LaNi₂BrO₆ (space group R3, rhombohedral); ML-r²SCAN+U; volume 12.0 Å³/atom
Y2OsN2 (space group Pnma); ML-r²SCAN+rVV10; volume 14.9 Å³/atom
Y5PdSe4 (space group I4/mmm); ML-r2SCAN; volume 24.1 Å³/atom
Ni₂GeO₅ (space group P1̄, triclinic); ML-r²SCAN+U; volume 10.01 Å³/atom